Properties predicted by machine learning for possibly hypothetical materials:

According to ML-HSE, Ga₂Hg₃Se₆ in R3m has an electronic dielectric constant of 7.92.
According to ML-HSE, YCoAg₂O₄ in Pna2₁ has an electronic dielectric constant of 5.09.
According to ML-HSE, Zr₂TiHgO₇ in I4̄m2 has an electronic dielectric constant of 4.74.
According to ML-r²SCAN, MgBe₇Te₈ in F4̄3m has an electronic dielectric permittivity εel (r2SCAN meta-GGA) of 6.56.
According to ML-r²SCAN and r²SCAN+rVV10, CdAg₂GeTeS₃ in Cm has an electronic dielectric constant of 7.72.
At the ML-r²SCAN+U and HSE06 level, Cu3Co9O16 in P312 shows an electronic dielectric constant of 6.42.
According to ML-r²SCAN, Zr₇Ga₈PbO₂₈ in P1 has an electronic dielectric permittivity εel (r2SCAN meta-GGA) of 4.42.
According to ML-r²SCAN, Zn₂SiSe₄ in I4̄ has an electronic dielectric permittivity εel (r2SCAN meta-GGA) of 6.49.
According to ML-HSE06, on the structure from r²SCAN, VNbTiS₆ in P1 has an electronic dielectric constant of 11.5.
According to ML-HSE, TiNbPa₃O₁₂ in R3c has an electronic dielectric constant of 4.83.
According to ML-r²SCAN, SnIn₂O₅ in Pnnm has an electronic dielectric constant of 3.76.
According to ML-HSE, Pt₃IrAg₈F₂₄ in P4₂/mnm has an electronic dielectric constant of 3.00.
At the ML-r²SCAN level, Ca₂BaO₃ in P2/m shows an electronic dielectric constant of 3.75.
At the ML-r²SCAN level, Cs2RbOsO4 in C2 shows an electronic dielectric constant of 3.38.
At the ML-HSE level, W₂CuFe₃O₁₂ in R3̄c shows an electronic dielectric constant of 6.71.
According to ML-HSE, Na2BaMg(PO4)2 in P-3 has an electronic dielectric constant of 2.65.